{"compound": "ZrTc", "space_group": "Pm-3m", "system": "(110) surface", "method": "an ML model of the study of adsorption in HSE06 (starting from r²SCAN's structures)", "HSE06 adsorption energy of H [eV]": -1.28}
{"compound": "(211)-oriented tetragonal CoPdNb2 surface", "space_group": "P4/mmm", "method": "ML-RPBE", "CH3 adsorption energy (RPBE) [eV]": 0.20}